We used a machine-learned model to estimate what the named method would give for every value below; these are not calculations or measurements. Some random noise has been added.

For the binding energy (energy released when two neutral defects form a neutral pair) for the Al interstitial and Ni at an interstitial site side by side in bixbyite Sc2O3, the surrogate HSE06 value is 0.98 eV.
Result for a pair of adjacent defects in rhombohedral LaAlO3 comprising the H interstitial and Ni occupying one Al site, surrogate HSE06 level, pair binding energy (energy of the isolated neutral defects minus that of the neutral pair): 1.7 eV.
The table lists the surrogate HSE06 neutral-pair binding energy (positive when the pair is more stable than its separate neutral parts) for the Li_i defect and Sb substituting for O on neighbouring sites in α-Al2O3 as about 3.5 eV.
For an interstitial S atom taken up by the Se monovacancy in WSe2 (P63/mmc), the pair binding strength (energy by which the neutral pair lies below its separate neutral constituents) at the surrogate HSE06 level of theory is 4.2 eV.
For the pairing energy (isolated neutral defects minus neutral pair, positive if bound) of the nearest-neighbour configuration of As on the O sublattice and the V_O defect in crystalline InGaZnO4, with Ga and Zn ordered in rows, surrogate HSE06 yields about 1.8 eV.
Result for Ga on the Cu sublattice with As occupying one O site as its nearest neighbour in Cu2O, surrogate HSE06 level, neutral-pair binding energy (positive when the pair is more stable than its separate neutral parts): 1.4 eV.
In the surrogate HSE06 description of substitutional Se on the As site directly beside a single B interstitial in zinc-blende GaAs, the binding energy (neutral pair relative to its separate neutral parts, positive if bound) is about 0.67 eV.
For the first-neighbour pair formed by one Zn atom in place of a host C atom and B on a host lattice site in C, the pair stabilization energy (energy saved by combining two neutral defects into a neutral complex) expected from surrogate HSE06 is 1.63 eV.
Applied to the Pt_Al substitutional defect directly beside an extra Sc atom between lattice sites in Al2O3 (R-3c), surrogate HSE06 gives the binding energy (energy released when two neutral defects form a neutral pair) as 3.79 eV.
Note that the surrogate HSE06 binding energy for the 1NN complex of substitutional Bi on the Hf site with H occupying one O site in monoclinic HfO2 (remark: all defects neutral) is about 3.6 eV.
Next is a defect pair in cuprite Cu2O with the Ti interstitial next to the Mo_i defect, where surrogate HSE06 puts the pairing energy (isolated neutral defects minus neutral pair, positive if bound) at 1.3 eV.
Note that the surrogate HSE06 binding energy (separated minus paired, all defects neutral) for B substituting for In paired with one Fe atom in place of a host In atom at nearest-neighbour distance in InGaAs2 (P-4m2) is 0.01 eV.
With the surrogate HSE06 functional, the binding energy for a pair of adjacent defects in La2O3 comprising the S_O substitutional defect and substitutional Zr on the La site (remark: all defects neutral) works out to about -0.01 eV.
Next is the nearest-neighbour configuration of F occupying one O site and Ca on the Sr sublattice in SrTiO3 (I4/mcm), where surrogate HSE06 puts the complex binding energy (sum of the two neutral formation energies minus that of the neutral pair) at 0.6 eV.
According to surrogate HSE06, the binding energy (neutral pair relative to its separate neutral parts, positive if bound) for Hf0.5Zr0.5O2 in hafnia's polar orthorhombic form, with Hf and Zr in alternate (001) planes with Ca on the Hf sublattice sitting right next to a single As atom replacing O equals about 2.4 eV.
As for a pair of adjacent defects in ZnTe comprising one As atom in place of a host Te atom and the Si_Zn substitutional defect, the pair binding strength (energy by which the neutral pair lies below its separate neutral constituents) with surrogate HSE06 comes out at about 2.30 eV.
The surrogate HSE06 prediction for the binding energy (neutral pair relative to its separate neutral parts, positive if bound) of an extra Al atom between lattice sites in the first coordination shell of Zn occupying one Si site in SiO2 (P3221) is about 10.0 eV.
Q: What is the surrogate HSE06 pair binding energy for interstitial B as a nearest neighbour of In on the B sublattice in zinc-blende BAs (remark: all defects neutral)? A: about 0.2 eV.
